compound, functional, remark, Young modulus [GPa]
amorphous Ga0.44In0.31Lu0.25Ox, ML-r2SCAN+rVV10, a learned potential made the glass, 111
amorphous Ge52Te21Sb27, ML-r2SCAN+rVV10, a learned potential made the glass, 41.9
amorphous Ge32S39Te11Se18, ML-r2SCAN+rVV10, a learned potential made the glass, 17.3
amorphous H0.51Lu0.38C0.11 (ρ = 1.175 g/cm³), ML-r2SCAN+rVV10, a learned potential made the glass, 57
amorphous Hf49Mo27Y14Al10 oxide, ML-r2SCAN+rVV10, a learned potential made the glass, 106
amorphous Ti0.48La0.38Nb0.14O1.88, ML-r2SCAN+rVV10, a learned potential made the glass, 96
"tin indium zinc tungsten oxide glass (In/(Sn+In+Zn+W) = 0.22, Zn/(Sn+In+Zn+W) = 0.11, W/(Sn+In+Zn+W) = 0.09)", ML-r2SCAN+rVV10, a learned potential made the glass, 113
amorphous As17S71Te12, ML-r2SCAN+rVV10, a learned potential made the glass, 12.8
"amorphous silicon boron oxynitride (B/(Si+B) = 0.02, N/(N+O) = 0.17)", ML-r2SCAN+rVV10, a learned potential made the glass, 91
amorphous Zr0.84Si0.09Sr0.07O1.93, ML-r2SCAN+rVV10, a learned potential made the glass, 125
amorphous La19As13Te68, ML-r2SCAN+rVV10, a learned potential made the glass, 25.2
amorphous Co63B16Fe15C6, ML-r2SCAN, a learned potential made the glass; the modulus is about 15% above a fully relaxed glass's, 178